RbNaAl2Cl8 in R-3
functional: ML-r2SCAN+rVV10
electron mass (in the ab plane): 0.4 m_e

Zr2I3Br3 in P-62m
functional: ML-r2SCAN+rVV10
electron mass (in the ab plane): 2.7 m_e